crystal, method, remark, density [g/cm^3]
melt-quenched amorphous Ta0.43Hf0.34Y0.12Sc0.11O0.84N0.84, ML-r2SCAN+rVV10, a learned potential made the glass, 8.6
amorphous Ti55Zn34Si11 oxide, ML-r2SCAN+rVV10, a learned potential made the glass, 4.2
melt-quenched amorphous MgO-doped SiO2 (3 mol% MgO), ML-r2SCAN+rVV10, a learned potential made the glass, 2.2
melt-quenched amorphous Sb65S29As6, ML-r2SCAN+rVV10, a learned potential made the glass, 5.3
"melt-quenched amorphous Al2O3-SrO-SiO2 (43.2 mol% SrO and 12.9 mol% SiO2, balance Al2O3)", ML-r2SCAN+rVV10, a learned potential made the glass, 3.4
melt-quenched amorphous Al2O3/P2O5-doped SiO2 (18.7 mol% Al2O3 and 1.8 mol% P2O5), ML-r2SCAN+rVV10, a learned potential made the glass, 2.4
a-Co61B28Si11, ML-r²SCAN, a learned potential made the glass, 7.6
melt-quenched amorphous Te58Si37Ge5, ML-r2SCAN+rVV10, a learned potential made the glass, 4.3
"melt-quenched amorphous La2O3-ZrO2-Y2O3-SiO2 (29.3 mol% La2O3, 13.6 mol% Y2O3 and 12.9 mol% SiO2, balance ZrO2)", ML-r2SCAN+rVV10, a learned potential made the glass, 5.6
melt-quenched amorphous Zr0.35Hf0.34Lu0.31O0.74N0.74, ML-r2SCAN+rVV10, a learned potential made the glass, 8.3
amorphous Si83Al17 oxynitride with 19% N, ML-r2SCAN+rVV10, a learned potential made the glass, 2.5
melt-quenched amorphous Se43Sb24As22Te11, ML-r2SCAN+rVV10, a learned potential made the glass, 5.1
amorphous Ni81W12B7, ML-r²SCAN, a learned potential made the glass, 10.8
melt-quenched amorphous Al0.7Si0.21Sc0.09O0.8N0.54, ML-r2SCAN+rVV10, a learned potential made the glass, 3.1
melt-quenched amorphous W65N18Y17, ML-r²SCAN, a learned potential made the glass, 13.6
melt-quenched amorphous S48Ga21Te18Ge13, ML-r2SCAN+rVV10, a learned potential made the glass, 3.8
amorphous N46Al30Sr24 oxynitride with 48% N, ML-r2SCAN+rVV10, a learned potential made the glass, 3.6
amorphous Zr54Co23Hf17Sr6 oxynitride with 32% N, ML-r2SCAN+rVV10, a learned potential made the glass, 6.3
melt-quenched amorphous Si0.86Ba0.14O1.22N0.43, ML-r2SCAN+rVV10, a learned potential made the glass, 3.0
melt-quenched amorphous Te86Ge14, ML-r2SCAN+rVV10, a learned potential made the glass, 5.5
amorphous Zn82In10Te8 oxide, ML-r2SCAN+rVV10, a learned potential made the glass, 5.7
melt-quenched amorphous Si0.92Ba0.08O0.9N0.68, ML-r2SCAN+rVV10, a learned potential made the glass, 3.0
"melt-quenched amorphous SiO2-La2O3-Al2O3 (26.4 mol% La2O3 and 16.4 mol% Al2O3, balance SiO2)", ML-r2SCAN+rVV10, a learned potential made the glass, 4.2
melt-quenched amorphous Zr50N29B21, ML-r²SCAN, a learned potential made the glass, 6.1
amorphous Zr57P36Te7 oxide, ML-r2SCAN+rVV10, a learned potential made the glass, 4.3
melt-quenched amorphous S68Se24Si8, ML-r2SCAN+rVV10, a learned potential made the glass, 2.5
melt-quenched amorphous Si0.82Ca0.18O0.93N0.59, ML-r2SCAN+rVV10, a learned potential made the glass, 2.7
amorphous In37Si35Ga28 oxide, ML-r2SCAN+rVV10, a learned potential made the glass, 4.7
a-Fe65Co22Zr13, ML-r²SCAN, a learned potential made the glass, 7.7
amorphous As9Te73Se18, ML-r2SCAN+rVV10, a learned potential made the glass, 5.5
amorphous Co51B28Nb11Ti10, ML-r²SCAN, a learned potential made the glass, 7.6
amorphous Si82B18 oxynitride with 30% N, ML-r2SCAN+rVV10, a learned potential made the glass, 2.4